Surrogate-model predictions

estimated HSE06 hybrid DFT predicts that a pair made of phosphorus at the hafnium position and phosphorus at the hafnium position (P_Hf–P_Hf) in o-HfO2 (Pca21) has a pair binding energy (isolated defects minus complex) for P_Hf⁻¹ + P_Hf⁻¹ -> (P_Hf-P_Hf)⁻² of 1.21 eV.